Machine-learned estimates follow: all values approximate what the named method would give, and none is a calculation or measurement. Some random noise has been added.

Note that the surrogate r2SCAN relaxed separation energy per unit area for Rh(111) deposited over 8.9 atoms of N per square nanometre on cubic perovskite-type KTaO3(110) (remark: not checked against measurements) is 0.22 J/m².
With the surrogate r2SCAN functional, the interfacial work of separation for an interface holding F at 13.1 atoms per nm² between Pd(111) and polar orthorhombic hafnia-type HfO2(210) (remark: not checked against measurements) works out to 1.3 J/m2.
Method: surrogate r2SCAN+rVV10; property: interfacial work of separation (both surfaces relaxed, impurity retained by the one that binds it more strongly); structure: the Au(001)/spinel-type MgGa2O4(001) stack with Ti at a coverage of 0.38 ML between the layers (remark: this method failed a lab check: a work of adhesion's change between two substrates); value: 2.4 J/m².
In the surrogate r2SCAN description of the Rh(111)/rock salt-type MgO(110) boundary decorated with 1.2e15 B atoms per square centimetre (remark: not checked against measurements), the separation energy per unit area (after relaxation, impurity kept on the side that minimizes the energy) is 2.39 J/m2.
At the surrogate r2SCAN+rVV10 level, the relaxed work of separation (impurity left on the energetically preferred surface) for Au(111) on NbC(110) (rock salt structure) with 12.1 Mg atoms per square nanometre between them (remark: this method has passed no lab check, and failed one on pairs that react) is 3.53 J/m².
Estimated relaxed work of separation (impurity left on the energetically preferred surface) for Sb(0001) bonded to Ni2Si(100) (Co2Si structure) with a sheet density of 1.0e15 Ti atoms per cm² in between (remark: this method has passed no lab check, and failed one on pairs that react) (surrogate r2SCAN+rVV10): 2.4 J/m2.
We consider an interface holding S impurities at 1.2e15 cm⁻² between In(101) and Mo2C(111) (ζ-Fe2N structure) (remark: not checked against measurements), for which the surrogate r2SCAN relaxed separation work is about 1.1 J/m².
Surrogate r2SCAN+rVV10 predicts the relaxed separation work (lower of the values for leaving the impurity on the film or on the substrate) for Pt(001) on Fe2P-type Pd2Si(11-21) with 0.57 ML of N between them (remark: this method has passed no lab check, and failed one on pairs that react) to be 2.4 J/m2.
Q: What is the surrogate r2SCAN+rVV10 film-substrate work of separation (including relaxation, with the impurity remaining on the surface where it is more stable) for rock salt-type ZrC(110) covered first with a sheet density of 6.4e14 Zr atoms per cm² and then with Cu(001) (remark: this method has passed no lab check, and failed one on pairs that react)? A: 3.3 J/m².
According to surrogate r2SCAN, the relaxed separation work (lower of the values for leaving the impurity on the film or on the substrate) for the Hf(0001)/Ta2C(01-11) (anti-CdI2 structure) junction incorporating Mn at 6.7 atoms per nm² (remark: not checked against measurements) equals 4.3 J/m2.
The relaxed work of separation obtained with surrogate r2SCAN+rVV10 for the Hf(0001)/polar orthorhombic hafnia-type ZrO2(210) boundary decorated with 3.4 atoms/nm² of O (remark: this method failed a lab check: a work of adhesion's change between two substrates) is 1.71 J/m2.
The short answer is that the surrogate r2SCAN+rVV10 relaxed work of separation (cost per unit area of detaching the film, with the impurity on the more favourable face) for Tl(0001) on W2C(111) (ζ-Fe2N structure) with C at 3.4 atoms per nm² between them (remark: this method has passed no lab check, and failed one on pairs that react) is about 1.6 J/m2.
Result for the W(110)/Hf-ended orthorhombic perovskite-type SrHfO3(101) interface with 7.5 atoms of H per square nanometre (remark: not checked against measurements), surrogate r2SCAN level, relaxed separation work: about 0.5 J/m².
For the Cu(111)/trigonal boria-type B2O3(01-11) boundary decorated with an amount of F equivalent to 0.14 ML (remark: this method failed a lab check: a work of adhesion's change between two substrates), surrogate r2SCAN+rVV10 gives the relaxed work of separation (impurity left on the energetically preferred surface) as 0.43 J/m2.
The entry for the Pd(111)/HfO2(210) (polar orthorhombic hafnia structure) boundary decorated with 0.19 ML of B (remark: not checked against measurements) records the surrogate r2SCAN relaxed separation work (lower of the values for leaving the impurity on the film or on the substrate) as 0.9 J/m2.
Result for the Sn(100)/V-ended V2AlC(0001) (211 MAX structure) boundary decorated with Mn at 6.1 atoms per nm² (remark: this method has passed no lab check, and failed one on pairs that react), surrogate r2SCAN+rVV10 level, relaxed work of adhesion: 3.6 J/m².
Our surrogate r2SCAN estimate of the work of separation after relaxation for an overlayer of V(110) on Y2O3(110) (bixbyite structure) with 8.8 N atoms per square nanometre at the buried interface (remark: not checked against measurements) is 1.22 J/m2.
